# Surrogate-model predictions for known or invented materials (not simulated directly)

According to an ML model of a dielectric-dependent hybrid+SOC, Ca0.5Pb0.5HfO3/K0.5Ag0.5TaO3 on BaTiO3(001) (remark: this method failed a lab check) has a hole barrier from the first layer into the second of 0.87 eV. According to an ML model of a dielectric-dependent hybrid+SOC, a PbZrO3/LaGa0.5Y0.5O3 heterostructure, coherently strained to (001)-oriented NaTa0.75Nb0.25O3 (remark: this method failed a lab check) has a hole barrier from the first layer into the second of 0.99 eV. According to an ML model of a dielectric-dependent hybrid+SOC, a NaTaO3/BaHf0.25Ge0.75O3 heterostructure, coherently strained to (001)-oriented CaTiO3 (remark: this method failed a lab check) has a hole barrier from the first layer into the second of -0.41 eV. At the ML model of a dielectric-dependent hybrid+SOC level, β-Al0.75In0.5Ga0.75O3/β-Al0.5Ga1.5O3 on β-AlIn0.25Ga0.75O3(−201) (remark: this method failed a lab check) shows a hole barrier from the first layer into the second of 0.34 eV. According to an ML model of a dielectric-dependent hybrid+SOC, a β-Al0.25In0.25Ga1.5O3/β-Al1.5In0.25Ga0.25O3 heterostructure, coherently strained to (001)-oriented β-Al1.25In0.25Ga0.5O3 (remark: this method failed a lab check) has a hole barrier from the first layer into the second of 0.32 eV. According to an ML model of a dielectric-dependent hybrid+SOC, a BiAl0.75Sc0.25O3/AgTa0.25Nb0.75O3 heterostructure, coherently strained to (001)-oriented LSAT (remark: this method failed a lab check) has a hole barrier from the first layer into the second of -0.19 eV. According to an ML model of a dielectric-dependent hybrid+SOC, a LaAl0.5Y0.5O3/BaTiO3 heterostructure, coherently strained to (001)-oriented LSAT (remark: this method failed a lab check) has a hole barrier from the first layer into the second of -0.30 eV. At the ML model of a dielectric-dependent hybrid+SOC level, a Na0.5Ag0.5Ta0.5Nb0.5O3/AgNbO3 heterostructure, coherently strained to (001)-oriented KTaO3 (remark: this method failed a lab check) shows a hole barrier from the first layer into the second of -0.31 eV.